# Output of a DFT surrogate for possibly hypothetical materials (not calculations)

When Se5Tl6 (#12) (at 300 K) is calculated with ML-r²SCAN+rVV10, the mode-heat-capacity-weighted average anharmonic linewidth as a percentage of frequency is 7.9.

We ran ML-r²SCAN+U on CoNi15O32Si8 (#12) (at 300 K) and found that its mode-heat-capacity-weighted average anharmonic linewidth as a percentage of frequency is 1.0.

We ran ML-r²SCAN+U on CoInS6Te (#149) (at 300 K) and found that its mode-heat-capacity-weighted average anharmonic linewidth as a percentage of frequency is 1.4.

When BiScSe3 (#11) (at 300 K) is calculated with ML-r²SCAN+rVV10, the mode-heat-capacity-weighted average anharmonic linewidth as a percentage of frequency is 2.8.

We ran ML-r2SCAN on CaMgH4 (Cmc21) (at 300 K) and found that its mode-heat-capacity-weighted average anharmonic linewidth as a percentage of frequency is 4.5.

We ran ML-r2SCAN on AlK3P2 (#72) (at 300 K) and found that its mode-heat-capacity-weighted average anharmonic linewidth as a percentage of frequency is 3.1.

We ran ML-r2SCAN on O10SiTc3Zn2 (#99) (at 300 K) and found that its mode-heat-capacity-weighted average anharmonic linewidth as a percentage of frequency is 1.9.

When BaCaAg2P2 (P-3m1) (at 300 K) is calculated with ML-r2SCAN, the mode-heat-capacity-weighted average anharmonic linewidth as a percentage of frequency is 2.5.